Q: What does ML-HSE06 give for BiGa2RuO8 in Cmmm?
A: The estimated E_gap is 1.66 eV.

Task: estimate the ML-r2SCAN+rVV10 result for Se40In25Te20Ge15 glass (remark: a learned potential made the glass).
Answer: per-atom formation energy -0.32 eV atom⁻¹

Task: estimate the ML-r2SCAN result for CsMn2Cu4Sb in P4/mmm.
Answer: plasma frequency ωp 3.36 eV

Task: estimate the ML-r2SCAN result for SrZn2Al3 in P6/mmm.
Answer: bulk modulus 67 GPa

Task: estimate the ML-r2SCAN+rVV10 with HSE06 band edges result for the Hf(10-11)/Y6WO12(10-11) interface (remark: this method failed a lab check).
Answer: n-type SBH 0.23 eV

Q: What does ML-r2SCAN give for Pr2Re3Si5 in P4/mnc?
A: The plasma frequency ωp is 1.83 eV.

Q: What does ML-r2SCAN+rVV10 with HSE06 band edges give for the Nb(110)/SrIn2P2(0001) interface (remark: this method failed a lab check)?
A: The n-type SBH is 0.87 eV.

Q: What does ML-r2SCAN give for La2ZrZnSb2O2 in P-4m2?
A: The estimated E_gap is 0.00 eV.

Q: What does ML-r2SCAN give for Ba6Na3Sc4P9 in I-4m2?
A: The electron band mass is 1.21 m0.

Task: estimate the ML model of a dielectric-dependent hybrid with spin–orbit coupling result for β-Al1.5Ga0.5O3/β-In0.25Ga1.75O3 on β-Ga2O3(−201) (remark: this method failed a lab check).
Answer: valence band offset ΔEv (positive if lower in β-In0.25Ga1.75O3) -0.49 eV

Q: What does ML-r2SCAN with HSE06's shift give for Ta2O5-SrO glass (molar ratio 85.2:14.8) (remark: a learned potential made the glass; this method failed a lab check)?
A: The estimated band gap energy by the Tauc method is 4.67 eV.

Task: estimate the ML-r2SCAN result for GaZrN2 in P2.
Answer: bulk resistivity at room temperature 42.9 μΩ cm